Task: estimate the ML-HSE06 result for Na₃La₃(BO₃)₄ (P6₃mc).
Answer: ion-clamped dielectric constant 2.92

Q: What does ML-r²SCAN give for V2Ti4Cu3 (C2/m)?
A: The plasma energy ħω_p is 2.13 eV.

Task: estimate the ML-HSE06 result for La3GdSn4O14 (R-3m).
Answer: estimated band gap Eg 4.46 eV

Task: estimate the ML-r2SCANh result for LiGaTiO₄ (Imma).
Answer: ion-clamped dielectric constant 4.15

Task: estimate the ML-r²SCAN result for Ti₁₁HgSn₂₄ (R-3m).
Answer: modulus of rigidity (G) 44.7 GPa

Task: estimate the ML-r2SCAN+rVV10 result for Fm-3m TiN(100) deposited on P6₃/mmc MoS₂(0001) (remark: this method failed a lab check).
Answer: W_sep 0.80 J m⁻²

Task: estimate the ML-DD-RSH-CAM result for a V_Ag center in Ag₂BeSnTe₄ (I-4) (remark: further charges may be stable).
Answer: (0/-) acceptor level above the valence band 0.02 eV

Task: estimate the ML-HSE06 with spin–orbit coupling result for the AlₓGa₁₋ₓP (x = 0.0625)/AlP heterojunction, (001) orientation, at the in-plane lattice constant of AlAs₀.₄₃₇₅P₀.₅₆₂₅ (remark: this method failed a lab check).
Answer: conduction band step from Al₀.₀₆₂₅Ga₀.₉₃₇₅P to AlP -0.42 eV

Q: What does ML-r2SCAN+rVV10 give for amorphous Y₀.₇₂Al₀.₁₆Zr₀.₀₇Hf₀.₀₅O₁.₂₉₅N₀.₁₇₇ (remark: a learned potential made the glass)?
A: The mass per unit volume is 5.14 g/cm³.

Task: estimate the ML-HSE06 result for a Zr_Y center in Y₃ScO₆ (Ia-3) (remark: further charges may be stable).
Answer: (+/0) donor level above the valence band 4.80 eV

Task: estimate the ML-r2SCAN+rVV10 with HSE06 band edges result for Pnma SrCaSn(001) on top of F-43m AlAs(110).
Answer: valence band step from AlAs to SrCaSn 1.26 eV

Q: What does ML-HSE06 give for Na2Li4Y2BiCl15 (I4mm)?
A: The estimated band gap Eg is 5.00 eV.

Q: What does ML-r²SCAN give for amorphous 52.7Y₂O₃-47.3SiO₂ (mol%) (remark: a learned potential made the glass)?
A: The static relative permittivity εr is 14.0.

Q: What does ML-r²SCAN give for a LiMg₄Al₃Zn₃Ag₃(111) slab (Pmmm)?
A: The work function Φ is 3.88 eV.

Task: estimate the ML-r²SCAN result for amorphous 66Ga₂O₃-34Ta₂O₅ (mol%) (remark: a learned potential made the glass).
Answer: static relative permittivity εr 12.9

Q: What does ML-r²SCAN give for ZnSc₆S₅ (C2/m)?
A: The plasma energy ħω_p is 3.40 eV.